Rough figures, taken from calculations and perturbed at random

{"formula": "baddeleyite-type HfO2", "case": "Ba replacing Hf neighboring F replacing O", "xc": "approximate HSE06", "remark": "the host may rearrange around Ba_Hf(0)", "binding energy (positive if they attract) (between neutral defects) [eV]": 4.83}
{"formula": "bixbyite In2O3", "case": "interstitial F atom neighboring an interstitial F atom", "xc": "approximate HSE06", "remark": "F_i–F_i(0) can rearrange into a lower defect; F_i–F_i can rearrange into a lower defect; F_i can rearrange into a lower defect", "binding energy (positive if they attract) (F_i(0) + F_i(0) → F_i–F_i(0)) [eV]": -0.15}
{"formula": "m-ZrO2", "case": "Ga replacing Zr neighboring the O vacancy", "xc": "approximate HSE06", "transition level above valence band (+2/+1) [eV]": 1.03}
{"formula": "cuprite Cu2O", "sg": "Pn-3m, No. 224", "case": "Co diffusing interstitially, 1+ charge state, unpaired electrons: 2", "xc": "approximate r2SCAN", "remark": "The search reached its limit of time before it had tried every likely hop, so a lower path is likelier than usual", "migration barrier (in all three dimensions) [eV]": 0.55}
{"formula": "zinc blende GaAs", "sg": "F-43m, No. 216", "case": "W diffusing interstitially, neutral charge state", "xc": "approximate r2SCAN", "remark": "At the highest saddle the closed shell isn't the lowest electronic state; If the spin changes on the way, to 2 unpaired electrons, the barrier in r2SCAN in the smaller cell could be as low as 1.54 eV", "migration barrier (in all three dimensions) [eV]": 1.92}
{"formula": "Co", "sg": "P63/mmc", "case": "W migration by the vacancy mechanism, hcp, on Co's site, paired with a vacancy of Co", "xc": "approximate r2SCAN", "migration barrier (in all three dimensions) [eV]": 1.03}
{"formula": "rhombohedral YOF", "sg": "R-3m, No. 166", "case": "Si–vacancy pair moving on the Y sublattice, 2- charge state", "xc": "approximate HSE06", "migration barrier (within the (0 0 1) plane) [eV]": 3.08}
{"formula": "α-quartz SiO2", "sg": "P3_221, No. 154", "case": "interstitial H atom neighboring an interstitial H atom", "xc": "approximate HSE06", "remark": "H_i–H_i(+2) is lower with its parts further apart", "binding energy (positive if they attract) (H_i(+1) + H_i(+1) → H_i–H_i(+2)) [eV]": -0.85}